Values estimated by a neural network for materials that may not exist:

orthorhombic SnF₂ (tin(II) fluoride) in Pbcn, orthorhombic by ML-r2SCAN (remark: without LO-TO splitting) → top optical phonon 453 cm⁻¹
a-Al₀.₆Ta₀.₂₁Zr₀.₁₉O₁.₈₀₅ by ML-r2SCAN with HSE06's shift (remark: a learned potential made the glass; this method failed a lab check) → predicted Tauc gap 5.1 eV